Surrogate-model predictions

Calculations on Cmc21 Si2N2O(100) on Fm-3m K2SiF6(111) with ML-estimated r²SCAN+rVV10 yield a work of separation W_sep of 0.29 J m⁻². Calculations on a Na(110)/SrMoO3(110) stack with ML-estimated r²SCAN+rVV10 (remark: this method has passed no lab check, and failed one on pairs that react) yield a work of separation W_sep of 0.8 J m⁻².